Predictions of a model fitted to DFT for known or invented materials.

Sr4LaCuN4 (Cmm2) was studied in ML-DFT (r2SCAN), where its electronic dielectric constant equals 7.37.
Within ML-DFT-PBEsol, the Ni-In-Zn compound Ni₃InZn₂ (P4/mmm, No. 123) is found to have an estimated E_g of 0.00 eV.
Within ML-GW (G0W0 from r²SCAN), the beryllium indium sulfide BeIn₂S₄ (Fm3̄m, No. 225) is found to have an estimated E_g of 2.37 eV.
Within ML-r²SCAN+rVV10, a neutral Te vacancy in Ca2Mg2Sb2Te (R-3m) (Te-rich) is found to have a defect formation enthalpy ΔH_f of 4.56 eV.
Within ML-DFT-PBEsol, Hf₃Ti₂Hg₂C₂N₂ (R3̄m, No. 166) is found to have a modulus of rigidity of 93 GPa.
the Zn₀.₈₇₅Mg₀.₁₂₅O/GaN interface on ZnO(101̄0) was studied in ML-HSE06+SOC (remark: this method failed a lab check), where its ΔE_v (Mg₀.₁₂₅Zn₀.₈₇₅O relative to GaN) equals -0.09 eV.
Within ML-DFT (r2SCAN), the La-Y-Ni compound La₂YNi₂ (P4/mbm, No. 127) is found to have an estimated E_g of 0.00 eV.
Within ML-DFT (r2SCAN), the (11-21) surface of Ge2N (P-31m) is found to have a surface energy per unit area of 0.77 J/m2.
Within ML-DFT (r2SCAN), the (112) surface of HfZr2Ni4Si4 (Immm) is found to have a work function φ of 4.37 eV.
Within ML-DFT-PBEsol, the barium osmium silicide BaOsSi (P4/nmm, No. 129) is found to have a modulus of rigidity of 18.5 GPa.
Within ML-DFT (r2SCAN), Ti3Au on Si(110) is found to have an interface energy of 0.00 J/m2.
Within ML-HSE06+SOC, the Cd₀.₃₇₅Zn₀.₆₂₅Te/Cd₀.₁₂₅Mg₀.₈₇₅S₀.₂₅Te₀.₇₅ interface on GaSb(110) (remark: this method failed a lab check) is found to have a ΔE_c (Cd₀.₁₂₅Mg₀.₈₇₅S₀.₂₅Te₀.₇₅ relative to Zn₀.₆₂₅Cd₀.₃₇₅Te) of 0.13 eV.